crystal & symmetry & case & theory & remark & result \\
\hline
LiErO2 & R-3m & O vacancy, in the growth that favours it most & ML-r²SCAN with HSE06 band edges & further charges may be stable & midgap formation energy -0.13 eV \\
interface of In$_{x}$Ga$_{1-x}$As (x = 0.25) with InP, (110) orientation, at the in-plane lattice constant of GaAs & - & - & ML-HSE06+SOC & this method failed a lab check & ΔE$_{v}$ (In$_{0.25}$Ga$_{0.75}$As relative to InP) 0.35 eV \\
Nb$_{4}$AuC$_{3}$ & P6$_{3}$/mmc, No. 194 & - & ML-r²SCAN & - & Drude plasma frequency 3.64 eV \\
rhombohedral InSe(0001)/cubic Rb$_{2}$SnCl$_{6}$(110) stack & - & - & ML-r²SCAN+rVV10 & this method failed a lab check & work of separation W$_{sep}$ 0.15 J/m^2 \\
CsPb$_{2}$ScBr$_{8}$ & P$\bar{1}$, No. 2 & - & ML-r²SCAN+rVV10 & - & formation energy -1.52 eV atom⁻¹ \\
RbYSrF$_{6}$ & C2/c, No. 15 & - & ML-r²SCAN & - & conduction-band effective mass 0.60 m0 \\
interface of LaScO$_{3}$ with NaSbO$_{3}$, (001) orientation, at the in-plane lattice constant of NdGaO$_{3}$ & - & - & an ML model of a dielectric-dependent hybrid+SOC & this method failed a lab check & ΔE$_{c}$ (NaSbO$_{3}$ relative to LaScO$_{3}$) -3.55 eV \\
Ni(001)/MoO$_{3}$(100) & - & - & ML-r²SCAN+rVV10 with HSE06 band edges & - & Schottky barrier to the conduction band 0.39 eV \\
Pt$_{2}$TlS$_{3}$ homobilayer & - & - & ML-r²SCAN+rVV10 & this method failed a lab check & ideal work of separation 0.486 J/m^2 \\
Mo$_{2}$N/c-BN(001) metal-semiconductor junction & - & - & ML-r²SCAN with HSE06 band edges & this method failed a lab check & Schottky barrier to the conduction band 3.86 eV \\
LaZn$_{6}$CdB$_{4}$PO$_{13}$(001) slab & C2/c, No. 15 & from the bulk band edges & ML-r²SCAN & - & E$_{vac}$ − E$_{VBM}$ 5.69 eV \\
Ti$_{3}$Ta/ZrO$_{2}$ interface, with 4.5 interfacial O atoms per nm² & - & - & ML-r²SCAN & a learned potential made the glass & unrelaxed W$_{sep}$ 4.08 J/m^2 \\
Cs$_{7}$SiP$_{7}$S$_{15}$ & P1, No. 1 & - & ML-r²SCAN+rVV10 & - & predicted bandgap 2.52 eV \\
Ac$_{3}$BiS$_{3}$(110) slab & P2$_{1}$3, No. 198 & - & ML-r²SCAN+rVV10 & - & surface energy 0.86 J/m^2 \\
Bi$_{2}$Se$_{3}$ monolayer/NiAl(110) interface & - & - & ML-r²SCAN+rVV10 & - & unrelaxed work of adhesion 1.56 J/m^2 \\
Zr/β-Ga$_{2}$O$_{3}$(100) metal-semiconductor junction & - & - & ML-r²SCAN with HSE06 band edges & this method failed a lab check & Schottky barrier to the conduction band 0.13 eV \\
HoLa$_{2}$Si$_{6}$ & P6/mmm, No. 191 & - & ML-r²SCAN & - & formation energy -0.62 eV atom⁻¹ \\
amorphous Ti67Mg33 oxide & - & - & ML-r²SCAN+rVV10 & a learned potential made the glass & formation energy relative to the pure elements -3.23 eV atom⁻¹ \\
Au$_{8}$In$_{3}$ & C2/m, No. 12 & - & ML-r²SCAN & - & bulk elastic modulus 116 GPa \\
Ti$_{3}$Pt$_{5}$/Si(110) metal-semiconductor junction, with La segregation & - & - & ML-r²SCAN with HSE06 band edges & this method failed a lab check & Schottky barrier to the conduction band 0.52 eV \\
K$_{4}$MoO$_{5}$ & P$\bar{1}$, No. 2 & - & ML-r²SCAN & - & predicted bandgap 3.05 eV \\
Y$_{21}$ScTi$_{2}$Ge$_{6}$ & Cmcm, No. 63 & - & ML-r²SCAN & - & predicted bandgap 0.00 eV \\
MgZn$_{3}$Ga$_{8}$Ag$_{8}$Rh$_{24}$ & P3m1, No. 156 & - & ML-r²SCAN & - & bulk elastic modulus 187 GPa \\
amorphous Al81Te19 oxynitride with 19% N & - & - & ML-r²SCAN+rVV10 & a learned potential made the glass & formation energy relative to the pure elements -2.47 eV atom⁻¹ \\
hexagonal Hf$_{5}$Al$_{3}$N(0001)/hexagonal TaSi$_{2}$(0001) stack, lattice match 4 & - & - & ML-r²SCAN+rVV10 & this method failed a lab check & work of separation W$_{sep}$ 4.18 J/m^2 \\
Ca$_{5}$Sn$_{2}$As & I4/mcm, No. 140 & - & ML-r²SCAN & - & Drude plasma frequency 0.63 eV \\
triclinic Ag₄Te₂H₂RuCl₉ & P-1 & at 300 K & ML-r²SCAN+rVV10 & - & isotope-pure lattice thermal conductivity (LTC) 0.48 W m⁻¹ K⁻¹ \\
In2Ga2TeS5 & I41/amd & - & ML-GW (G0W0 from r²SCAN) & - & predicted bandgap 2.16 eV \\
Sr$_{10}$Zn$_{5}$Cd$_{5}$Se$_{8}$S$_{12}$ & P2$_{1}$, No. 4 & T = 300 K & ML-r²SCAN & - & isotope-pure lattice thermal conductivity (LTC) 1.08 W m⁻¹ K⁻¹ \\
B$_{17}$H$_{17}$S$_{2}$ & P$\bar{1}$, No. 2 & O$_{\mathrm{H}}$ center, at the chemical potential limit most favorable to the defect & ML-r²SCAN+rVV10 with HSE06 band edges & further charges may be stable & midgap formation energy 1.63 eV \\
CuNiV$_{2}$O$_{7}$ & R$\bar{3}$, No. 148 & - & ML-r²SCAN & - & bulk elastic modulus 109 GPa \\
NiRhAs & Pnma, No. 62 & - & ML-r²SCAN & - & G-modulus 54 GPa \\